Estimates from a network trained on simulations for known or invented materials (not calculations)

formula & space group & case & theory & remark & result \\
\hline
Cs6H2ClF3 & C2/m, #12 & - & ML-HSE06 hybrid DFT & - & predicted band-gap energy 4.4 eV \\
Cu5Te4Pd4Pt2 & Cmmm, #65 & - & ML-r2SCAN meta-GGA & - & plasma energy ħω_p 3.6 eV \\
Co in Mo at 450 K & - & - & ML-r2SCAN meta-GGA & - & ΔG_seg at grain boundaries -1.1 eV \\
CaK4O3(312) slab & Imm2, #44 & - & ML-r2SCAN+rVV10 & - & ionization energy 2.0 eV \\
CaIn2O4 & Fd-3m & La on Ca's site & ML-HSE06 hybrid DFT & further charges may be stable & E(1+/0) - E_VBM 3.6 eV \\
Zr2NaN3 & P-3m1, #164 & - & ML-HSE06 hybrid DFT & - & predicted band-gap energy 2.7 eV \\
mazorite (Ba3P2O8) & - & (0001) face & ML-r2SCAN+rVV10 & - & ionization energy 4.4 eV \\
GaCr2C2 & I4/mmm, #139 & - & ML-DFT (PBEsol) & - & G 101 GPa \\
Ag3K3Sb2 & R-3m, #166 & - & ML-r2SCAN and r2SCAN+rVV10 & - & static εr 12 \\
Mo3Ga2S3Br3Cl2(20-1) slab & Cc, #9 & - & ML-r2SCAN+rVV10 & - & ionization energy 5.6 eV \\
Re2Fe2Mg2O9 & P-3c1, #165 & - & ML-r2SCAN meta-GGA & - & electron band mass 7 m₀ \\
As2BP & R3m, #160 & - & ML-HSE06 with spin-orbit coupling where it matters, over all directions & - & electron band mass 0.28 m₀ \\
KRbB2C8N8 & I4/mmm & N vacancy, in the growth that favours it most & ML-r2SCAN with HSE06 band edges & further charges may be stable & formation energy with the Fermi level at midgap 2.6 eV \\
IrO2(110) contact to monolayer α-In2Se3 (tetrahedral In down) & - & - & ML-r2SCAN+rVV10 & - & work per unit area to rigidly separate the interface 1.1 J/m² \\
Zn2SiS2 & Cm, #8 & - & ML-DD-r2SCANH with spin-orbit coupling & - & predicted band-gap energy 2.1 eV \\
Y2ZrIn3Ni3Au3 & P1 & - & ML-r2SCAN meta-GGA & - & formation energy from the elements -0.6 eV/atom \\
amorphous FeNbB (atomic ratio Fe:Nb:B = 73:9:18) & - & - & ML-r2SCAN meta-GGA & a learned potential made the glass; the modulus is about 15% above a fully relaxed glass's & tensile modulus 166 GPa \\
Ag3PSe4(311) slab & P-43n, #218 & from the bulk band edges & ML-r2SCAN+rVV10 & - & ionization energy 5.4 eV \\
interface of β-Al1.25In0.25Ga0.5O3 with β-Al0.75In0.25GaO3 grown on β-Al0.5Ga1.5O3(001) & - & - & an ML model of a dielectric-dependent hybrid+SOC & this method failed a lab check & ΔEc (β-Al0.75In0.25GaO3 relative to β-Al1.25In0.25Ga0.5O3) -0.2 eV \\
amorphous Sn–Zn–Ge–O (27.1 at.% Sn, 5.6 at.% Zn, 2.5 at.% Ge and 64.8 at.% O) & - & - & ML-r2SCAN+rVV10 & a learned potential made the glass & tensile modulus 121 GPa \\
UMg2Na3Se6 & Amm2, #38 & - & ML-r2SCAN+rVV10 & - & valence-band hole effective mass 7 m₀ \\
Sr2PdAg3Mn4 & P-4m2 & - & ML-r2SCAN meta-GGA & - & plasma energy ħω_p 2.9 eV \\
hexagonal MgB2(10-11)/rhombohedral RbTmO2(0001) & - & - & ML-r2SCAN+rVV10 with HSE06 band edges & this method failed a lab check; 4f levels left out & electron injection barrier 4.5 eV \\
amorphous Si–Ti–La–O (28.3 at.% Si, 3 at.% Ti, 2.4 at.% La and 66.3 at.% O) & - & - & an ML model of a learned potential & - & mass density (ρ) 2.5 g/cc \\